Learned estimates of DFT results for possibly hypothetical materials (not first-principles results).

1. P63/mmc Ti(0001) on R-3m Ca2AsI(0001): ML-r2SCAN+rVV10 with HSE06 band edges (remark: this method failed a lab check) electron barrier height 0.91 eV